A fitted model's guesses for known or invented materials (not first-principles results)

At the ML-r²SCAN level, Ag1 Mg12 Sr4 [Im3̄m] shows a transverse sound speed of 2.41 km/s. According to ML-r²SCAN, Co2 Li12 Mg2 Sn3 Te11 [C2/c] has a transverse sound speed of 2.10 km/s. At the ML-r²SCAN level, As1 Bi2 Th3 [P3̄m1] shows a transverse sound speed of 1.88 km/s. According to ML-r²SCAN, Br1 Cd1 O2 Sb1 [Pnma] has a transverse sound speed of 1.94 km/s.